Neither calculated nor measured, every value below is a machine-learned model's estimate of what the named method would find. Some random noise has been added.

For a system consisting of a single H interstitial next to an interstitial Pd atom in tetragonal SrTiO3, the ML-HSE06 defect binding energy (pair and separate parts all uncharged, positive means bound) is 0.64 eV.
The ML-r2SCAN value of the interfacial work of separation (both surfaces relaxed, impurity retained by the one that binds it more strongly) for a layer of Cr(110) on a substrate of LaScO3(100) (orthorhombic perovskite structure) with H at a coverage of 0.25 ML sandwiched between them (remark: not checked against measurements) is 1.7 J/m2.
The ML-HSE06 value of the binding energy (cost of moving the two defects far apart, all species neutral) for the nearest-neighbour configuration of one As atom in place of a host P atom and the Nb-on-Ga substitution in zinc-blende GaP is 0.3 eV.
The binding energy obtained with ML-HSE06 for the nearest-neighbour configuration of the Ru_La substitutional defect and Au occupying one Al site in LaAlO3 (remark: all defects neutral) is 0.5 eV.
Density functional theory with ML-HSE06 puts the pair binding energy (energy of the isolated neutral defects minus that of the neutral pair) for the Cd-on-Si substitution in the first coordination shell of an extra B atom between lattice sites in Si at about 2.5 eV.
Modelling the interface between Pd(001) and tungsten carbide-type MoC(10-10) containing 5.4 F atoms per square nanometre (remark: not checked against measurements) with ML-r2SCAN, one finds that the work of adhesion (energy per area to part the interface into relaxed surfaces, leaving the impurity where the energy is lower) is 1.1 J/m2.
For the relaxed work of adhesion of a film of NiAl(110) on ζ-Fe2N-type V2C(111) with 9.0 Cl atoms per square nanometre at the interface (remark: not checked against measurements), ML-r2SCAN yields 0.1 J/m2.
The energy of segregation (dopant at the optimal interface site minus dopant in the semiconductor) obtained with ML-r2SCAN for interstitial N at the alpha-FeSi2 (tetragonal)/SiGe(001) interface (remark: an idealized interface) is about -1.1 eV.
For Pd(111) on PdCoO2(01-12) (delafossite structure) with 7.7 atoms of N per square nanometre between them (remark: not checked against measurements), we find the ML-r2SCAN work of adhesion (energy per area to part the interface into relaxed surfaces, leaving the impurity where the energy is lower) to be 0.39 J/m2.
The ML-r2SCAN prediction for the interfacial segregation energy of an extra Co atom between lattice sites at the plane of contact between WGe2 and Si(111) (remark: an idealized interface) is about -2.1 eV.
ML-HSE06 neutral-pair binding energy (positive when the pair is more stable than its separate neutral parts) for Cu occupying one Mo site paired with one Na atom in an interstitial position at nearest-neighbour distance in bulk 2H-MoS2: 1.1 eV.
[ML-r2SCAN] The best-site segregation energy (interface minus semiconductor interior) for interstitial Zn at the Si(111) face beneath a layer of CrGe (remark: an idealized interface) is -1.2 eV.
